Calculated results with some random noise added

Within approximate HSE06, a Hf–Zr defect pair (HfAl–ZrAl) in AlN is found to have a pair binding energy (Hf_{Al}^× + Zr_{Al}^× -> (Hf_{Al}–Zr_{Al})^×, positive if bound) of 1.29 eV. Within approximate HSE06, a La–Sr defect pair (LaZr–SrHf) in HfZrO4 (Pc) (an ordered alloy) is found to have a pair binding energy (E_F at the CBM, positive if bound) of -0.22 eV. A C–Mg defect pair (CO–MgAl) in α-Al2O3 was studied in approximate HSE06 (remark: C_O–Mg_Al(+5) may not be converged; C_O(+6) may not be converged), where its pair binding energy (C_{O}^•••••• + Mg_{Al}′ -> (C_{O}–Mg_{Al})^•••••, positive if bound) equals 3.24 eV. A C–Ti defect pair (CO–TiZr) in monoclinic ZrO2 (P2_1/c) was studied in approximate HSE06, where its pair binding energy (C_{O}^•• + Ti_{Zr}^× -> (C_{O}–Ti_{Zr})^••, positive if bound) equals 1.5 eV. Within approximate HSE06, an As–Sc defect pair (AsSi–ScSi) in 4H-SiC is found to have a pair binding energy (neutral pair from neutral constituents, positive if bound) of 3.17 eV. Within approximate HSE06, an In–Mn defect pair (InGa–MnGa) in GaN is found to have a pair binding energy (In_{Ga}^× + Mn_{Ga}′ -> (In_{Ga}–Mn_{Ga})′, positive if bound) of 0.15 eV. Within approximate HSE06, a vacancy–H defect pair (V_{Si}–H_{i}) in alpha-quartz SiO2 (P3_221) (remark: v_Si–H_i(-1) may not be converged; the host may rearrange around v_Si(-2)) is found to have a pair binding energy (V_{Si}′′ + H_{i}^• -> (V_{Si}–H_{i})′, positive if bound) of 4.42 eV.